Output of a DFT surrogate for real and hypothetical materials (not calculations).

[ML-rev-vdW-DF2] trigonal Eu3Mo2NbS12W (P3m1): mass density = 5.30 g cm⁻³